# Properties predicted by machine learning for possibly hypothetical materials

Compound & Space group & Case & Functional & Remark & Result \\
\hline
Ru(0001) deposited on ZrSi(210) & - & - & ML-r2SCAN+rVV10 & this method failed a lab check & work of separation W$_{sep}$ 4.2 J/m2 \\
Nb$_{3}$InC & No. 63 & - & ML-r²SCAN & - & Drude plasma frequency 3.1 eV \\
RbTbSe$_{2}$(0001)/Bi$_{2}$Te$_{3}$(0001) heterojunction & - & - & ML-r2SCAN+rVV10 with HSE06 band edges & 4f levels left out & valence band offset (film relative to the substrate) 1.1 eV \\
Ag & P63/mmc & dilute Ge solute & ML-r²SCAN & - & E$_{sol}$ relative to the pure solute element 0.4 eV \\
BaF$_{2}$(110) on a Si$_{2}$N$_{2}$O(010) substrate & - & - & ML-r2SCAN+rVV10 & this method failed a lab check & work of separation W$_{sep}$ 1.4 J/m2 \\
MgTa2O6 & Pnma & - & ML-r²SCAN & - & direction-averaged coefficient of linear thermal expansion (CLTE) at room temperature 7 ppm/°C \\
(20$\bar{1}$)-oriented RbTiSe$_{2}$ surface & No. 15 & - & ML-r2SCAN+rVV10 & - & specific surface energy 0.3 J/m2 \\
interface of Al$_{x}$Ga$_{1-x}$N (x = 0.25) with In$_{x}$Ga$_{1-x}$N (x = 0.375) (substrate: Al$_{0.0625}$Ga$_{0.9375}$N(10$\bar{1}$0)) & - & - & ML-HSE06 + SOC & this method failed a lab check & valence band offset (first layer relative to the second layer) -0.5 eV \\